ML estimates for materials that may not exist:

ML-r2SCAN+rVV10 gives monoclinic Ca<sub>7</sub>CdTe<sub>3</sub>As<sub>2</sub>Se<sub>2</sub> (space group C2/m, No. 12) a bulk modulus B<sub>0</sub> of 49.1 GPa. ML-DFT-r2SCAN gives an amorphous SiO<sub>2</sub>/HfO<sub>2</sub> stack with an oxide layer whose cations are 50% lutetium and 50% tantalum (remark: a learned potential made the glass; this method failed a lab check; the HfO2 is largely crystalline) a shift in threshold voltage of -0.075 V. ML-DFT-HSE06 predicts that tetragonal CaCuScSe<sub>3</sub> (space group P42<sub>1</sub>2, No. 90) has an ε<sub>∞</sub> of 7.41. ML-r2SCAN+rVV10 predicts that Pd5Ga2 (space group Pnma) has a formation energy of -0.57 eV per atom. ML-DFT-r2SCAN predicts that a (103) slab of tetragonal B<sub>2</sub>Al (space group P4/nmm, No. 129) has a surface energy of 1.54 J/m². ML-DD-RSH-CAM gives Sn on Y's site in YAs (space group F-43m) (remark: further charges may be stable) a trap level E<sub>t</sub> − E<sub>v</sub> (+/0) of 1.82 eV. ML-DFT-r2SCAN predicts that monoclinic SnSb<sub>2</sub>O<sub>4</sub> (space group P2<sub>1</sub>/c, No. 14) has an effective mass of electrons of 0.77 mₑ. ML-DFT-PBEsol predicts that monoclinic Mg<sub>17</sub>Na<sub>8</sub>Te<sub>24</sub> (space group C2/m, No. 12) has a predicted band gap of 0.35 eV. ML-r2SCAN+rVV10 predicts that monoclinic BiInTeSe<sub>2</sub> (space group P2<sub>1</sub>/m, No. 11) has an effective mass of electrons of 0.29 mₑ. ML-r2SCAN+U gives a neutral V<sub>Ni</sub> center in orthorhombic Bi<sub>2</sub>NiO<sub>4</sub> (space group Cmce, No. 64) (Ni-rich conditions) an E<sub>form</sub> of 3.38 eV. ML-r2SCAN+rVV10 predicts that tetragonal Na<sub>2</sub>Li<sub>2</sub>TiS<sub>4</sub> (space group I-42m, No. 121) has an effective mass of electrons of 2.54 mₑ. an ML model of the study of adsorption in HSE06+D4 (starting from r2SCAN's structures) predicts that a (121) slab of perovskite EuNiO<sub>3</sub> (space group Pnma, No. 62) has a HSE06-D4 adsorption energy of OH of 0.80 eV. ML-DFT-r2SCAN gives monoclinic Ca<sub>2</sub>Zr<sub>3</sub>O<sub>8</sub> (space group C2/m, No. 12) (for T = 300 K) an isotope-pure lattice thermal conductivity (LTC) of 6.4 W/(m·K). ML-r2SCAN+U predicts that a neutral Va<sub>Fe</sub> center in triclinic FeVO<sub>4</sub> (iron vanadate) (space group P-1, No. 2) (Fe-rich conditions) has an E<sub>form</sub> of 7.75 eV. ML-DFT-r2SCAN gives orthorhombic Ba<sub>4</sub>Bi<sub>2</sub>N (space group Fddd, No. 70) a ρ(300 K) of 182 μΩ·cm. ML-DFT-HSE06 predicts that RbGd2LiSe4 (space group Cmcm) has an ε<sub>∞</sub> of 5.29.